Approximate values from a learned model.

With ML-r²SCAN+rVV10, we obtain for RbGa3SnP4 (P63mc) a bulk elastic modulus of 59 GPa. Calculations on La₂Y₂O₅ (R-3m) with ML-r²SCAN yield a bulk elastic modulus of 129 GPa. With ML-r²SCAN, we obtain for Ti₂W₃Ga (R-3m) a bulk elastic modulus of 204 GPa. Calculations on BaFeCoSi₂ (I-4m2) with ML-r²SCAN yield a bulk elastic modulus of 59 GPa.